Rough figures, taken from calculations and perturbed at random

[approximate hybrid DFT (HSE06)] α-Al2O3 (R-3c), Cl on O's site next to La on Al's site (remark: Cl_O–La_Al(-1) has rearranged away from the named sites; the host may rearrange around Cl_O–La_Al(-1)): E(+/-) - E_VBM = 7.57 eV
[approximate hybrid DFT (HSE06)] zinc-blende SiGe (F-43m), B on Ge's site next to interstitial O, an ordered alloy: binding energy E_b (neutral pair from neutral constituents, isolated defects minus complex) = 0.8 eV
[approximate hybrid DFT (HSE06)] monoclinic gallium sesquioxide, Si(Ga)-Va(O) pair: binding energy E_b (neutral pair from neutral constituents, isolated defects minus complex) = -0.86 eV
[approximate hybrid DFT (HSE06)] monoclinic hafnium(IV) oxide, Sr(Hf)-W(Hf) pair: E(-/2-) - E_VBM = 4.47 eV
[approximate hybrid DFT (HSE06)] hexagonal lanthanum sesquioxide (P-3m1), Sr(La)-Va(La) pair (remark: the host may rearrange around Sr_La–v_La(0); the host may rearrange around v_La(0)): binding energy E_b ((Sr(La)-Va(La))[0] from Sr(La)[0] + Va(La)[0], isolated defects minus complex) = 1.35 eV
[approximate hybrid DFT (HSE06)] α-quartz silicon(IV) oxide, Ge(Si)-Mg(Si) pair: E(-/2-) - E_VBM = 2.86 eV
[approximate hybrid DFT (HSE06)] beta-Si3N4 (P63/m), interstitial O next to interstitial O (remark: O_i–O_i can rearrange into a lower defect): binding energy E_b ((O(i)-O(i))[0] from O(i)[0] + O(i)[0], isolated defects minus complex) = 0.97 eV
[approximate hybrid DFT (HSE06)] 4H-SiC (P63mc), B on C's site next to O on C's site: binding energy E_b ((B(C)-O(C))[-] from B(C)[-] + O(C)[0], isolated defects minus complex) = 0.42 eV
[approximate hybrid DFT (HSE06)] wurtzite gallium mononitride (P6_3mc), C(Ga)-F(N) pair: binding energy E_b ((C(Ga)-F(N))[3+] from C(Ga)[+] + F(N)[2+], isolated defects minus complex) = 0.83 eV
[approximate DFT (r2SCAN)] zinc-blende ZnSe, titanium hopping between interstitial positions, 2+ charge state, unpaired electrons: 2 (remark: The search reached its limit of time before it had tried every likely hop, so a lower path is likelier than usual): E_mig for 3D diffusion = 1.68 eV
[approximate hybrid DFT (HSE06)] monoclinic ZrO2 (P21/c), Si on Zr's site next to Ta on Zr's site: binding energy E_b ((Si(Zr)-Ta(Zr))[-] from Si(Zr)[-] + Ta(Zr)[0], isolated defects minus complex) = 0.36 eV
[approximate hybrid DFT (HSE06)] HfZrO4 (Pc), Ga on Hf's site next to Si on Hf's site, an ordered alloy: binding energy E_b ((Ga(Hf)-Si(Hf))[-] from Ga(Hf)[-] + Si(Hf)[0], isolated defects minus complex) = 0.59 eV
[approximate DFT (r2SCAN)] diamond-cubic elemental silicon, diffusion of the O(Si)-Va(Si) complex, neutral charge state, unpaired electrons: 2 (remark: If the spin changes on the way, to 0 unpaired electrons, the barrier in r2SCAN could be as low as 1.97 eV; If the spin changes on the way, to 0 unpaired electrons, the barrier in HSE06 could be as low as 2.16 eV; In r2SCAN, in the smaller cell, this record's own spin lies at only 1.89 eV at the highest saddle of the path with 0 unpaired electrons): E_mig for 3D diffusion = 2.1 eV